Estimates, from a fitted model

Columns: ML-estimated band gap [electronvolts]; ML-estimated bulk modulus [GPa]; ML-estimated thermal conductivity [W/(m K)]; ML-estimated formation enthalpy [eV/atom]; ML-estimated highest zone-center phonon frequency [cm^-1]
SbTe0.7Se0.3Br = 1.45 22.7 0.68 -0.36 210
Pb0.86Sn0.14Te = 0.17 41.2 1.57 -0.36 40
LaCl0.5I0.5O = 5.10 40.9 2.72 -3.32 490
AlAgSnS4 = 2.32 37.2 0.82 -0.75 450
Co2Ta3Se6 = 0.12 70 2.44 -0.75 290
Rb2Ga0.04Sn0.96I5.99 (Fm-3m, #225) = 1.25 11.1 0.438 -1.01 180
La1.7Pr0.3VNiO6 = 0.74 148 1.83 -2.99 720
ZnNa2GeS4 = 3.22 34.5 1.60 -1.01 430
Na2GeSe3 = 2.39 22.5 0.98 -0.88 310
PrScNi3As2O11 = 3.49 134 3.11 -2.16 870
MgCu2InS4 = 1.86 69 3.62 -0.81 370
Ca3Sc2Cl2O5 = 5.54 89 3.71 -3.46 670
Bi13S17I3 = 1.13 31.4 0.66 -0.35 280
Rb3Nb9(TeO8)4 = 3.34 73 1.47 -2.37 940
NaZn1.44Sn0.56O4 = 2.94 93 3.23 -1.65 700
Gd3FeO6 = 3.29 148 3.56 -3.30 660
Sr1.8Ca0.2CoSe3O9 = 3.34 45.9 1.48 -1.79 850
GaVO4 = 3.03 111 3.86 -2.29 990
KIn5S6 = 2.22 32.2 1.20 -0.81 320
SrFeO2Cl0.25Br0.75 = 1.93 62 2.56 -2.30 700
CuIn0.5Al0.5Se2 = 1.65 63 2.64 -0.65 360
CsGaFeP2HO9 = 2.73 60 2.41 -2.24 1800
BiSbS3 = 1.32 34.2 0.79 -0.31 320
CsMg0.9Yb0.1Br3 = 4.64 15.4 0.475 -2.02 270